Estimates, from a fitted model

Columns: ML-estimated band gap E_g [eV]; ML-estimated heat of formation [eV/atom]; ML-estimated bulk modulus B [gigapascals]; ML-estimated average atomic volume [Å³]; ML-estimated static dielectric constant
ZnS0.39Se0.61 (space group F-43m) = 2.91 -0.94 70 21.5 8.9
AgYGeS4 = 2.61 -1.10 49.6 22.1 12.0
AgPS2 (space group C2/c) = 2.51 -0.25 29.7 20.5 11.0
NiH6Hf4N8 (space group P21/c) = 2.23 -0.96 131 9.23 22.1
Pr2Tb2Ba3P2S14 = 2.74 -1.89 51 24.6 13.5
Sn0.02Pb0.98Cl2 = 4.30 -1.24 32.7 26.1 36.6
HIn(IO3)4 = 4.09 -0.58 28.1 14.60 11.4
Ag3SmS3 = 1.77 -0.93 61 21.3 15.7
FeRbH2AsO4F3 = 2.74 -1.86 33.5 13.32 7.3
Rb2CaGeS4 = 3.57 -1.43 24.3 27.6 8.8
AgZnAsS4 = 2.11 -0.36 36.2 21.6 10.3
Cr0.06Mn1.94O3 = 1.59 -2.01 164 10.32 15.8
Cs2TeBr4Cl2 = 2.32 -1.30 13.4 34.9 8.1
LaCe4AsS9 = 1.92 -2.08 66 23.8 19.0
Sm0.25Dy0.75ZnAsO (space group P4/nmm) = 1.77 -1.98 90 17.48 23.4
MnRb4I6 = 3.98 -1.47 12.3 44.7 5.8